Predictions of a model fitted to DFT for possibly hypothetical materials:

Crystal & Space group & Method & Below-bandgap Fresnel reflectance \\
\hline
monoclinic KHf4Ta2N9 & C2/m & ML-r2SCAN & 0.187 \\
hexagonal RbNiF3 & P63/mmc & ML-r2SCAN+U and HSE06 & 0.0411 \\
cubic Sr6AmO8 & Fm-3m & ML-r2SCAN & 0.098 \\
orthorhombic C4H14F5N2Dy & Ibam & ML-r2SCAN and r2SCAN+rVV10 & 0.0429 \\
triclinic TeS2O8 & P-1 & ML-r2SCAN+U and HSE06 & 0.078 \\
PdC2O4 & I-42d & ML-HSE06 & 0.082 \\
triclinic UW2O9 & P-1 & ML-HSE06 & 0.129 \\
monoclinic LiFe(SO4)2 & C2/m & ML-HSE06 & 0.071 \\
Ba2Ge12PbO27 & P-6c2 & ML-HSE06 & 0.081 \\
CuMg(SeO4)2 & P21/c & ML-r2SCAN and HSE06 & 0.070 \\
monoclinic Rb2CO3 & P21/c & ML-r2SCAN & 0.0431 \\
trigonal LaHfSbO6 & P-31c & ML-r2SCAN & 0.102 \\
Ba4Th3S10 & I4/mmm & ML-HSE06 & 0.149 \\
monoclinic AsCsSe3 & Cc & ML-r2SCAN and r2SCAN+rVV10 & 0.165 \\
monoclinic Sr2Gd2Si4O13 & C2/c & ML-HSE06 & 0.070 \\
Li3SrPtN3 & R-3 & ML-r2SCAN and HSE06 & 0.218 \\
rhombohedral CaTi(SO4)3 & R3c & ML-r2SCAN & 0.070 \\
Cs2CO3 & P21/c & ML-r2SCAN & 0.0510 \\
triclinic Ba(NH3)2Se2 & P-1 & ML-r2SCAN & 0.107 \\
rhombohedral TlTmS2 & R-3m & ML-r2SCAN and r2SCAN+rVV10 & 0.197 \\
tetragonal Nd4Ni3O8 & I4/mmm & ML-r2SCAN+U and PBEsol+U & 0.217 \\
monoclinic Hg2MnF8 & C2/m & ML-HSE06 & 0.069 \\
trigonal SrY6Si3B6O24F2 & P3m1 & ML-r2SCAN & 0.078 \\
hexagonal Ba2HoAlO5 & P63/mmc & ML-HSE06 & 0.088 \\
Hf9NbO20 & P1 & ML-r2SCAN+U and HSE06 & 0.131 \\
mullite-type LaMn2O5 & - & ML-HSE06 & 0.153 \\
orthorhombic AgAlTi2O6 & Immm & ML-HSE06 & 0.121 \\
hexagonal KSr(CO3)F & P-6m2 & ML-r2SCAN & 0.0425 \\
K2CoF4 & I4/mmm & ML-HSE06 & 0.0333 \\
orthorhombic Ca2LuO4 & Cmmm & ML-HSE06 & 0.093 \\
orthorhombic ZnTiSi2O7 & Cmcm & ML-HSE06 & 0.072 \\
KBr2 & Pnna & ML-HSE06 & 0.088 \\